Machine-learning estimates, not calculations

With ML-predicted r2SCAN+rVV10, we obtain for Sr (111) on C49-structured HfSi2 (101) (remark: this method has passed no lab check, and failed one on pairs that react) a work of separation of 1.8 J/m².
Calculations on cubic Pb (111) on an orthorhombic Pt2Ge3 (100) substrate with ML-predicted r2SCAN+rVV10 yield a work of separation of 2 J/m².
With ML-predicted r2SCAN+rVV10, we obtain for P42/mnm Ti2N(110) on I41/a HfGeO4(112) (remark: this method failed a lab check: work of separation) a work of separation of 3.6 J/m².
Calculations on cubic CoAl (110) on a cubic MgAl2O4 (110) substrate with ML-predicted r2SCAN+rVV10 (remark: this method failed a lab check: work of separation) yield a work of separation of 1.4 J/m².
Calculations on cubic Au (111) on an orthorhombic V3B4 (001) substrate with ML-predicted r2SCAN+rVV10 yield a work of separation of 3.5 J/m².
Calculations on hexagonal MoTe2 (0001) on a cubic K2O (111) substrate with ML-predicted r2SCAN+rVV10 yield a work of separation of 0.2 J/m².
With ML-predicted r2SCAN+rVV10, we obtain for cubic TiN (100) on an orthorhombic CaCl2 (010) substrate (remark: this method failed a lab check: work of separation) a work of separation of 0.3 J/m².
With ML-predicted r2SCAN+rVV10, we obtain for orthorhombic Ag2SeO4 (011) on a cubic Co3O4 (110) substrate a work of separation of 1.4 J/m².
Calculations on Pm-3m TiRu(110) on P6/mmm AlB2(10-12) with ML-predicted r2SCAN+rVV10 yield a work of separation of 4.2 J/m².
With ML-predicted r2SCAN+rVV10, we obtain for tetragonal Cu2CdGeTe4 (001) on a cubic CsPbCl3 (100) substrate a work of separation of 0.3 J/m².
Calculations on tetragonal CuAu (110) on a trigonal Ti6O (10-10) substrate with ML-predicted r2SCAN+rVV10 yield a work of separation of 4.1 J/m².
Calculations on cubic NiAl (110) on an orthorhombic Ti6Ge5 (011) substrate with ML-predicted r2SCAN+rVV10 yield a work of separation of 2.9 J/m².
With ML-predicted r2SCAN+rVV10, we obtain for orthorhombic TiSi (210) on a hexagonal Ru (10-11) substrate a work of separation of 4.7 J/m².
With ML-predicted r2SCAN+rVV10, we obtain for cubic K3AuO (110) on an orthorhombic ZrO2 (110) substrate a work of separation of 1.1 J/m².
With ML-predicted r2SCAN+rVV10, we obtain for orthorhombic Ir2Si (010) on a tetragonal V3S (110) substrate a work of separation of 3.8 J/m².
Calculations on cubic PaN (100) on a cubic SiC2N4 (100) substrate with ML-predicted r2SCAN+rVV10 (remark: this method failed a lab check: work of separation) yield a work of separation of 2.4 J/m².
Calculations on tetragonal CuAu (110) on a tetragonal IrO2 (100) substrate with ML-predicted r2SCAN+rVV10 yield a work of separation of 2 J/m².
With ML-predicted r2SCAN+rVV10, we obtain for cubic Co2MnAl (100) on a cubic Li (100) substrate a work of separation of 2.3 J/m².
With ML-predicted r2SCAN+rVV10, we obtain for Fm-3m Cu(100) on P-3m1 MgAl2C2(10-11) (remark: this method failed a lab check: work of separation) a work of separation of 2 J/m².
Calculations on cubic Ti3InN (100) on a cubic NiO (100) substrate with ML-predicted r2SCAN+rVV10 (remark: this method failed a lab check: work of separation) yield a work of separation of 3.3 J/m².
With ML-predicted r2SCAN+rVV10, we obtain for W (110) (Im-3m) on a cubic NaH (100) substrate (remark: this method failed a lab check: work of separation) a work of separation of 0.9 J/m².
Calculations on hexagonal Nb5N6 (10-10) on an orthorhombic CdP2 (010) substrate with ML-predicted r2SCAN+rVV10 (remark: this method failed a lab check: work of separation) yield a work of separation of 2 J/m².
Calculations on cubic BaMoO3 (111) on a cubic TmIn3 (111) substrate with ML-predicted r2SCAN+rVV10 yield a work of separation of 2.3 J/m².
With ML-predicted r2SCAN+rVV10, we obtain for cubic Nb3Te (110) on a cubic TiCoSb (110) substrate (remark: this method failed a lab check: work of separation) a work of separation of 3.6 J/m².
With ML-predicted r2SCAN+rVV10, we obtain for rhombohedral PtCoO2 (01-12) on a cubic SrF2 (110) substrate (remark: this method failed a lab check: work of separation) a work of separation of 0.7 J/m².
Calculations on rhombohedral Bi (0001) on a tetragonal CaO2 (001) substrate with ML-predicted r2SCAN+rVV10 (remark: this method failed a lab check: work of separation) yield a work of separation of 0.4 J/m².
With ML-predicted r2SCAN+rVV10, we obtain for tetragonal AlInAs2 (112) [zincblende (110)] on a cubic Rb2Se (110) substrate a work of separation of 0.6 J/m².
With ML-predicted r2SCAN+rVV10, we obtain for RuAl(110) on C-ended Ti3AlC(001) (antiperovskite structure) (remark: this method has passed no lab check, and failed one on pairs that react) a work of separation of 4.1 J/m².
With ML-predicted r2SCAN+rVV10, we obtain for Fm-3m VH2(111) on P4/mmm PdHg(101) a work of separation of 1.7 J/m².
With ML-predicted r2SCAN+rVV10, we obtain for cubic KHgF3 (100) on a hexagonal GaN (10-10) substrate a work of separation of 2.4 J/m².
With ML-predicted r2SCAN+rVV10, we obtain for tetragonal AgYTe2 (001) on a tetragonal BaS3 (100) substrate a work of separation of 0.6 J/m².
With ML-predicted r2SCAN+rVV10, we obtain for hexagonal AlTi4N3 (0001) on a hexagonal ZnO (0001)A substrate (remark: this method failed a lab check: work of separation) a work of separation of 4.7 J/m².